Neither calculated nor measured, every value below is a machine-learned model's estimate of what the named method would find. Some random noise has been added.

Our estimated r2SCAN+rVV10 estimate of the work of separation (relaxed, with the impurity staying on whichever surface gives the lower energy) for W(110) on PtSi(111) (MnP structure) with 9.0 atoms of N per square nanometre where the two meet (remark: this method has passed no lab check, and failed one on pairs that react) is 2.3 J/m².
Q: What is the estimated HSE06 binding energy (neutral pair relative to its separate neutral parts, positive if bound) for substitutional Y directly beside the Sr_Ge substitutional defect in Ge? A: 2.3 eV.
Going by estimated HSE06, the association energy (energy released on pairing, with all species neutral) for an interstitial O atom with Cl substituting for Si as its nearest neighbour in silicon should be 1.9 eV.
Our estimated r2SCAN+rVV10 estimate of the relaxed film-substrate work of separation for Ag(111) in contact with IrO2(110) (rutile structure) across an interface containing 8.6 atoms/nm² of Al (remark: this method has passed no lab check, and failed one on pairs that react) is 2.37 J/m2.
Density functional theory with estimated HSE06 puts the incremental binding energy (separate cluster and interstitial minus the combined complex, all neutral) for the complex formed when the Ta_i defect joins a vacancy whose nearest neighbours include one Sb in Ge at 2.6 eV.
Q: What is the estimated HSE06 sequential binding energy (energy with which the preformed neutral cluster holds one further neutral interstitial) for the complex formed when one Ta atom in an interstitial position joins the vacancy-dopant cluster CV in germanium? A: 5.0 eV.
For the Cd-on-La substitution paired with S at an interstitial site at nearest-neighbour distance in hexagonal La2O3 (remark: all defects neutral), estimated HSE06 gives the pair binding energy as about 1.7 eV.
Estimated HSE06 puts the defect-pair binding energy (all species neutral, positive for attraction) for the nearest-neighbour configuration of an empty Mo lattice site and the Cu-on-Mo substitution in monolayer MoS2 at about 0.4 eV.
Estimated r2SCAN+rVV10 work of separation for PtSi(111) (MnP structure) coated with Bi(0001), with Al at a coverage of 2.00 ML at the boundary (remark: this method has passed no lab check, and failed one on pairs that react): 0.8 J/m².
Estimated HSE06 | Sb substituting for Ge directly beside an interstitial Nb atom in SiGe, ordered as zinc blende (the real alloy is random) | binding energy (drop in energy from two distant neutral defects to one neutral pair) | about 0.2 eV
If you need the segregation energy per atom (most stable interface position minus a position inside the semiconductor) for a single Cr interstitial sitting between the CoSi2 film and the Si(110) surface (remark: an idealized interface), estimated r2SCAN gives -3.1 eV.
In the case of the nearest-neighbour pair of interstitial Pd and an interstitial Cr atom in GaAs, the pair stabilization energy (energy saved by combining two neutral defects into a neutral complex) from estimated HSE06 is 0.91 eV.
In estimated r2SCAN, the best-site segregation energy associated with Se substituting for Si at the junction of Ni and SiGe(110) (remark: an idealized interface) is about -1.90 eV.
With the estimated r2SCAN functional, the segregation energy (minimum dopant energy over interface sites minus its energy within the semiconductor) for AuCu3 on Si(001) with S at an interstitial site at the interface (remark: an idealized interface) works out to -0.6 eV.
In the estimated r2SCAN+rVV10 description of Pd2Si(11-21) (Fe2P structure) covered first with 1/3 ML of C and then with Ag(111) (remark: this method has passed no lab check, and failed one on pairs that react), the separation energy per unit area (after relaxation, impurity kept on the side that minimizes the energy) is 1.9 J/m².
As for the Zn_Si substitutional defect at the interface between NiB and Si(110) (remark: an idealized interface), the segregation energy (minimum dopant energy over interface sites minus its energy within the semiconductor) with estimated r2SCAN comes out at about -1.75 eV.
